A fitted model's guesses for known or invented materials (not simulated directly)

Q: What does ML-HSE06 give for the (001) surface plane of BrH2RbS (space group Pmma) (from the bulk band edges)?
A: The ionization potential (IP) is 6.44 eV.

Q: What does ML-r²SCAN+rVV10 with HSE06 band edges give for the HfO2(101) (tetragonal zirconia type)/Fe(110) interface?
A: The barrier height ΦBn is 2.25 eV.

Q: What does an ML model of a learned potential give for amorphous Si18Te13Ga8Se61?
A: The ρ_mass is 3.86 g/cm^3.

Q: What does ML-r²SCAN+U and HSE06 give for HMnO3P (space group P2_1/c)?
A: The total (electronic + ionic) dielectric constant is 6.45.

Q: What does ML-r²SCAN give for NaLaSn (space group Pbca) (temperature: 300)?
A: The isotopically pure average lattice thermal conductivity at 300 K (r2SCAN, BTE) is 1.78 W/m-K.

Q: What does ML-r²SCAN+rVV10 with HSE06 band edges give for monolayer GeS on 1T-TaSe2 (remark: this method failed a lab check)?
A: The barrier height ΦBn is 1.81 eV.

Task: estimate the ML-r²SCAN result for La3NbO24Si6Ta2 (space group I-4m2).
Answer: estimated Eg 3.65 eV

Q: What does ML-r²SCAN give for Na2CdSnO4 (space group P-31c)?
A: The total (electronic + ionic) dielectric constant is 10.3.

Task: estimate the ML-r²SCAN result for the (10-13) surface plane of Ta-Ni-Al compound TaNi6Al (space group P6_3/mmc).
Answer: workfunction 4.74 eV

Q: What does ML-r²SCAN+U+rVV10 give for CuHInNi4O7 (space group P-1)?
A: The modulus of rigidity is 68 GPa.

Q: What does ML-HSE06 give for the actinium yttrium titanium sulfide AcY3Ti2S7 (space group C222_1)?
A: The estimated Eg is 0.69 eV.

Task: estimate the ML-r²SCAN+rVV10 result for KGaAl4O2N4 (space group I-4m2).
Answer: bulk elastic modulus 148 GPa

Task: estimate the ML-r²SCAN+rVV10 result for CuAl(11-2) on ilmenite-type CaSnO3(0001) (remark: this method failed a lab check).
Answer: work per unit area to separate the interface into two free surfaces 1.16 J/m2

Q: What does ML-r²SCAN give for the platinum titanium germanide Pt2TiGe (space group Cmcm)?
A: The estimated Eg is 0.00 eV.

Q: What does ML-r²SCAN give for the Ba-Co-Sn compound Ba2Co2Sn (space group Immm)?
A: The plasma energy ħω_p is 2.14 eV.

Q: What does ML-r²SCAN with HSE06 band edges give for I(O) in AsO4Sc (space group I4_1/amd) (at the defect's most favorable μ limit) (remark: further charges may be stable)?
A: The defect formation energy at mid-gap is 4.16 eV.

Q: What does ML-r²SCAN give for the europium niobium oxide EuNb7O19 (space group P-6c2)?
A: The bulk elastic modulus is 168 GPa.

Task: estimate the ML-RPBE result for the (0001) surface of CaGaAlSi (space group P-3m1).
Answer: RPBE-calculated adsorption energy E_ads for OH -1.44 eV

Task: estimate the ML-r²SCAN+rVV10 with HSE06 band edges result for an OsP2(101)/SrTe(100) stack.
Answer: VBO (film − the substrate) 0.53 eV

Task: estimate the ML-RPBE result for the (012) surface plane of strontium nickel oxide Sr15Ni5O24 (space group Pmmm).
Answer: Ead of O using RPBE 1.76 eV

Task: estimate the ML-r²SCAN+rVV10 with HSE06 band edges result for CuZn(110) on SrF2(111) (fluorite structure).
Answer: barrier height ΦBn 3.59 eV

Task: estimate the ML-r²SCAN result for the Sr-Ca-Zn-Pt compound SrCa6Zn11Pt3 (space group P1).
Answer: plasma energy ħω_p 3.28 eV

Q: What does ML-r²SCAN give for a-As32Ge12Se56 (remark: a learned potential made the glass)?
A: The zero-frequency dielectric constant is 10.1.

Task: estimate the ML-r²SCAN, quasi-harmonic to first order result for the yttrium gallium sulfide YGa3S6 (space group R-3).
Answer: average linear CTE at 300 K (r2SCAN) 11.8 ppm/K